Mg7TlAg4Au8 (P-4m2, #115); ML-r2SCAN meta-GGA; ρλ product along the least favorable axis 15.7 ×10⁻¹⁶ Ω m²
LiSr2Zn2Si2 (R-3m); ML-r²SCAN+rVV10; ρλ product along the least favorable axis 82 ×10⁻¹⁶ Ω m²
Np2Cu3InGe4 (P-4m2, #115); ML-r2SCAN meta-GGA; ρλ product along the least favorable axis 90 ×10⁻¹⁶ Ω m²
LaZrC (C2/m, #12); ML-r²SCAN+rVV10; ρλ product along the least favorable axis 34.3 ×10⁻¹⁶ Ω m²